Machine-learning estimates, not calculations

Compound & Method & Remark & Result \\
\hline
cubic NbIr₃(111) on a cubic TmAu(111) substrate & surrogate r2SCAN+rVV10 & - & interface separation energy 3.57 J/m² \\
cubic Ca₃SnO(110) on a tetragonal AlInP₂(100) [zincblende (110)] substrate & surrogate r2SCAN+rVV10 & - & interface separation energy 1.14 J/m² \\
hexagonal NbAu₂(101̄0) on a cubic Ni(110) substrate & surrogate r2SCAN+rVV10 & - & interface separation energy 4.86 J/m² \\
Pm-3n V3Ge(100) on R-3m PtCoO2(11-20) & surrogate r2SCAN+rVV10 & - & interface separation energy 4.54 J/m² \\
Cu(001)/MgTiO₃(101̄4) (ilmenite structure) interface & surrogate r2SCAN+rVV10 & this method failed a lab check: a work of adhesion's change between two substrates & work of interfacial separation per unit area 1.03 J/m² \\
Im-3m Nb(110) on P63/mmc Ti3AlC2(0001) & surrogate r2SCAN+rVV10 & - & interface separation energy 4.47 J/m² \\
orthorhombic CaTiO₃(100) on a monoclinic Ga₂Se₃(010) substrate & surrogate r2SCAN+rVV10 & - & interface separation energy 1.04 J/m² \\
tetragonal WSi₂(101) on a tetragonal BaTiO₃(100) substrate & surrogate r2SCAN+rVV10 & this method failed a lab check: work of separation & interface separation energy 1.81 J/m² \\
tetragonal NbPd₃(001) on an orthorhombic CuSbS₂(001) substrate & surrogate r2SCAN+rVV10 & this method failed a lab check: work of separation & interface separation energy 2.36 J/m² \\
Pm-3m NbRh3(110) on Fm-3m LaH2(110) & surrogate r2SCAN+rVV10 & - & interface separation energy 3.51 J/m² \\
cubic Li(111) on a cubic CsAu(110) substrate & surrogate r2SCAN+rVV10 & this method failed a lab check: work of separation & interface separation energy 0.77 J/m² \\
Ag(001)/VSi₂(0001) (C40 structure) interface & surrogate r2SCAN+rVV10 & this method has passed no lab check, and failed one on pairs that react & work of interfacial separation per unit area 2.13 J/m² \\
tetragonal KAgO(101) on an orthorhombic RuAl₂(111) substrate & surrogate r2SCAN+rVV10 & - & interface separation energy 1.38 J/m² \\
hexagonal NiSb(101̄0) on a tetragonal Zr₂Ni(101) substrate & surrogate r2SCAN+rVV10 & - & interface separation energy 2.63 J/m² \\
monoclinic Pt₃Si(111̄) on a tetragonal AgLaOS(001) substrate & surrogate r2SCAN+rVV10 & this method failed a lab check: work of separation & interface separation energy 1.97 J/m² \\
Pb(001) on Zr-ended ZrB2(0001) (aluminium diboride structure) & surrogate r2SCAN+rVV10 & this method has passed no lab check, and failed one on pairs that react & work of interfacial separation per unit area 2.48 J/m² \\